Machine-learning estimates, not calculations

Compound, Case, Functional, Remark, Transition level above valence band (+2/+1) [eV]
theta-Al2O3, barium–hydrogen defect pair (Ba_Al–H_i), ML-HSE06, shallow levels aren't counted, 0.63